## KRbTl2Mo4O16 in C2
ML-r²SCAN results
hole mass: 6.5 m_e

## Sc2MoO6 in P42/mnm
ML-r²SCAN results
hole mass: 1.97 m_e

## Nd3Br2Cl6F in P1
ML-r²SCAN results
hole mass: 3.15 m_e

## RuNbF6 in P-1
ML-r²SCAN+U results
hole mass: 8.2 m_e